These calculated values have been blurred a little, so none is exact.

Note on antisite Si on the C sublattice complexed with a Ti-for-Si substitution in 4H-SiC: metastable (+2/+1) defect level above the top of the valence band with approximate hybrid DFT (HSE06) is -0.19 eV.
The approximate HSE06 + SOC number for the barrier height for holes going from In$_{0.8125}$Ga$_{0.1875}$As to InAs$_{0.0625}$P$_{0.9375}$ of In0.8125Ga0.1875As/InAs0.0625P0.9375 on In0.6875Al0.3125As(001) is about 0.3 eV.
Here the (+6/+4) defect level above the top of the valence band for C on O's site next to C on O's site in bixbyite In2O3 (Ia-3) (remark: C_O–C_O(+6) may not be converged; a level of C_O–C_O may be missing) is given by approximate DFT (r2SCAN) as -0.2 eV.
If you need the most negative segregation energy for tungsten containing dissolved iodine at 700 kelvin, approximate DFT (r2SCAN) gives about -2.93 eV.
With approximate hybrid DFT (HSE06), the binding energy (positive if bound) for ($\mathrm{Sc_{Hf}}$–$\mathrm{Li_{i}}$)[0] from $\mathrm{Sc_{Hf}}$[-1] + $\mathrm{Li_{i}}$[+1] for Sc on Hf's site next to interstitial Li in monoclinic HfO2 (P21/c) is 0.8 eV.
